ML-DFT (r2SCAN) gives a-Al0.86Y0.14O1.5 (remark: a learned potential made the glass) a formation energy of -3.2 eV/atom.
ML-r2SCAN with hybrid band edges gives ML WSe2 covered by Al0.5Mg0.5O0.91N0.23 (remark: a learned potential made the glass; this method failed a lab check) an electron barrier of 1.9 eV.
ML-DFT (r2SCAN) gives ZrNi2Sn2 (P4/nmm) a shear modulus of 32 GPa.
ML-HSE06+SOC gives a ZnTe0.6875S0.3125/Cd0.9375Mg0.0625S0.3125Se0.6875 heterostructure grown on InP(110) (remark: this method failed a lab check) a hole barrier from the first layer into the second of 0.7 eV.
ML-DFT (r2SCAN) predicts that ScInTe3 (P3m1) has a mean linear thermal expansion at 300 K of 11 ppm/K.
ML-r2SCAN+rVV10 with HSE06 band edges predicts that Fm-3m Cu(111) on Cmc21 Al4CO4(010) (remark: this method failed a lab check) has an electron barrier of 2.0 eV.
ML-DFT (r2SCAN) gives Mg2HfGa (F-43m) a plasma frequency of 4.6 eV.
ML-r2SCAN+rVV10 predicts that V_Cl⁰ in Rb2CaCl4 (I4/mmm) (chlorine chemical potential at its upper limit) has a formation energy of 4.8 eV.
ML-DFT (r2SCAN) gives V_Se⁰ in Co3(SeO3)3·H2O (P-1) (selenium chemical potential at its upper limit) a formation energy of 3.4 eV.
ML-r2SCAN+rVV10 predicts that the interface between Sn (100) and LiCl (001) (remark: this method failed a lab check) has a work of separation of 0.3 J/m².
ML-DFT-PBEsol gives Ta6Ti2NbZn3Sb3 (P4/nmm) a predicted band gap of 0.0 eV.
ML-HSE06+SOC gives a Ga0.5625Al0.4375Sb/Al0.875In0.125Sb heterostructure grown on InP(001) (remark: this method failed a lab check) an electron barrier from the first layer into the second of -0.1 eV.
ML-HSEsol predicts that InSnAsS (Fddd) has a predicted band gap of 0.1 eV.
ML-r2SCAN+U+rVV10 predicts that Sn6H12N2NiSe6 (P21) has a hole mass of 1.2 m_e.
ML-DFT (r2SCAN) gives AlCr2N3 (P63/mmc) a bulk modulus of 265 GPa.
ML-DFT (r2SCAN) gives amorphous Zn62Ga20Te18 oxide (remark: a learned potential made the glass) a static dielectric constant of 14.
ML-DFT (r2SCAN) predicts that a-YSiKOxNy (Y:Si:K = 45:41:14, O:N = 85:15) (remark: a learned potential made the glass) has a static dielectric constant of 12.
ML-DFT (r2SCAN) predicts that a ScAs contact to AlP (001) has an interface energy of 0.9 J/m².
ML-DFT (r2SCAN) gives Ba2Zn3GaSn4 (P4332) a predicted band gap of 0.0 eV.
ML-hybrid DFT (HSE06) gives C13H11BrN2O (P-4) a predicted band gap of 4.2 eV.
ML-hybrid DFT (HSE06) gives FePbF6(0001) surface (R-3m) (from the bulk band edges) an ionization potential of 9.3 eV.
ML-DFT (r2SCAN) gives a neutral Pd vacancy in PdTi39N40 (Cm) (Pd-rich) a formation energy of -0.1 eV.
ML-r2SCAN+rVV10 predicts that the (10-1) surface of RuSbTe (P21/c) has an ionization potential of 4.9 eV.
ML-PBEsol+SOC predicts that FeCu4Pt4 (I222) has a resistivity at 300 K of 12 μΩ cm.